# Output of a DFT surrogate for possibly hypothetical materials (not calculations)

When Ir<sub>2</sub>Al<sub>3</sub> (Immm) is calculated with ML-r2SCAN meta-GGA, the Drude plasma frequency is 5.09 eV.